Compound	Space group	Functional	Remark	Result
Sn(100)/Na$_{2}$O(111)	-	ML-r2SCAN+rVV10	this method failed a lab check	work of separation 0.4 J/m²
Sc2VGaN	P4/mmm	ML-r2SCAN	-	formation energy -1.1 eV/atom
TiN(001)/polar orthorhombic hafnia-type ZrO$_{2}$(210)	-	ML-r2SCAN+rVV10 with HSE06 band edges	-	electron barrier 1.3 eV
MgBeSi$_{2}$As$_{4}$	Pmn2$_{1}$	ML-DD-RSH-CAM	-	predicted band gap 1.4 eV
cubic ScF$_{3}$(100)/orthorhombic BaZnF$_{4}$(010)	-	ML-r2SCAN+rVV10 with HSE06 band edges	-	valence offset (film less substrate) -1.0 eV
crystalline MoRu on amorphous ZrO2 with 2 O/nm² between them	-	ML-r2SCAN	a learned potential made the glass; this method failed a lab check	effective work function 4.3 eV
Ni$_{3}$PtP$_{2}$	P4mm	ML-HSE06	-	predicted band gap 0.0 eV
La$_{5}$Ni$_{2}$Ga$_{3}$	Cmcm	ML-PBEsol	-	resistivity at 300 K 265 μΩ cm
BaNi$_{4}$O$_{8}$	R$\bar{3}$m	ML-HSE06, on the structure from r2SCAN+U	-	electronic permittivity in HSE06 5.6
(111) Gd$_{6}$In$_{2}$Bi$_{12}$Au$_{3}$ surface	P$\bar{4}$m2	ML-r2SCAN+rVV10	-	work function 4.1 eV
SnV2CS2	P-3m1	ML-r2SCAN	-	predicted band gap 0.0 eV
InP$_{0.25}$As$_{0.75}$/Ga$_{0.0625}$In$_{0.9375}$P (substrate: In$_{0.5625}$Ga$_{0.4375}$As(001))	-	ML-HSE06 + SOC	this method failed a lab check	electron barrier from the first layer into the second 0.4 eV